The following values are all machine-learning estimates of the named functional's results, rather than calculations or measurements. Some random noise has been added.

Estimated relaxed film-substrate work of separation for RuAl(110) deposited over 1/3 ML of F on TaB(111) (remark: not checked against measurements) (ML-DFT (r2SCAN)): about 1.9 J/m².
Question: For an extra Ta atom between lattice sites held at a vacant site bordered by three Ga in substitutional positions in Si, what is the interstitial binding energy (relative to the existing neutral cluster and a distant neutral interstitial, positive if bound) in ML-hybrid DFT (HSE06)? Answer: 2.2 eV.
We consider an interstitial Pd atom at the interface that Si(111) forms with V3Sn (relaxed from COD 1540204) (remark: an idealized interface), for which the ML-DFT (r2SCAN) dopant segregation energy (positive if the dopant prefers the semiconductor interior to every interface site) is -1.71 eV.
Using ML-DFT (r2SCAN), we find that the relaxed adhesion energy (work per area to split the interface, minimized over which surface keeps the impurity) for an interface holding a sheet density of 6.8e14 N atoms per cm² between Ru(0001) and β-silicon nitride-type Si3N4(10-10) (remark: not checked against measurements) is 1.7 J/m².
With exchange and correlation described by ML-DFT (r2SCAN), the solute segregation energy (energy with the dopant at its preferred interface site less that with it in the semiconductor) for TaRh3 (relaxed from COD 1537859) on Si(110) with Sb on a host lattice site at the interface (remark: an idealized interface) is -0.78 eV.
The predicted relaxed separation work for Co(0001) on quartz-type SiO2(0001) with N at 1/3 monolayer coverage where the two meet (remark: not checked against measurements), using ML-DFT (r2SCAN), is about 0.2 J/m².
[ML-DFT (r2SCAN)] The best-site segregation energy for Sb on a host lattice site at the interface of Ni3Ge on Si(100) (remark: an idealized interface) is -0.9 eV.
In this work, the binding energy E_b (neutral pair from neutral constituents, energy cost of separating the pair) for Cd on Si's site next to Re on Si's site in diamond cubic Si (Fd-3m) at the ML-hybrid DFT (HSE06) level is 0.0 eV.
The table lists the ML-hybrid DFT (HSE06) binding energy of the complex (positive means attraction) for neutral pair from neutral constituents for Cl on O's site next to interstitial Nb in α-Al2O3 (R-3c) as about -0.8 eV.
